# Predictions of a model fitted to DFT for real and hypothetical materials (not first-principles results)

ML-r2SCAN run on Sr6AuZn (I4/mmm, No. 139), pair of Sr_Au and Au_Sr antisite defects, charge: 0 finished: energy to exchange two nearby atoms = 1.70 eV
ML-r2SCAN run on Hf6WSb2 (P-62m, No. 189), pair of Hf_W and W_Hf antisite defects, charge: 0 finished: energy to exchange two nearby atoms = 1.16 eV
ML-r2SCAN run on ordered SrMg0.25Zn0.75 (Pmm2, No. 25), pair of Zn_Sr and Sr_Zn antisite defects, charge: 0 finished: energy to exchange two nearby atoms = 1.85 eV
ML-r2SCAN+rVV10 run on 1T-palladium ditelluride, pair of Pd_Te and Te_Pd antisite defects, charge: 0 finished: energy to exchange two nearby atoms = 1.78 eV